Estimates for ideal, clean interfaces

{"compound": "P63/mmc Lu(0001) on Pnma IrGe(001)", "method": "estimated r2SCAN+rVV10", "work of separation [J/m²]": 4.51}
{"compound": "Pm-3m Sr3BiN(110) on I4/mmm Na2HgO2(001)", "method": "estimated r2SCAN+rVV10", "work of separation [J/m²]": 0.68}
{"compound": "film of hexagonal CaIn₂P₂(101̄0) on cubic ZnSe(110)", "method": "estimated r2SCAN+rVV10", "work of separation [J/m²]": 0.67}
{"compound": "film of hexagonal PtSn(101̄0) on hexagonal Hf₅Si₃(101̄0)", "method": "estimated r2SCAN+rVV10", "work of separation [J/m²]": 3.17}
{"compound": "film of hexagonal Cd(0001) on orthorhombic CaTiO₃(100)", "method": "estimated r2SCAN+rVV10", "remark": "this method failed a lab check: work of separation", "work of separation [J/m²]": 0.56}
{"compound": "film of cubic LaSn₃(100) on cubic BeS(100)", "method": "estimated r2SCAN+rVV10", "remark": "this method failed a lab check: work of separation", "work of separation [J/m²]": 1.5}
{"compound": "Ca(111)–InTaO₄(1̄11) interface", "method": "estimated r2SCAN+rVV10", "remark": "this method failed a lab check: a work of adhesion's change between two substrates", "work of separation [J/m²]": 3.03}
{"compound": "P42/mnm MgF2(110) on I-42d CdGeAs2(101)", "method": "estimated r2SCAN+rVV10", "work of separation [J/m²]": 0.41}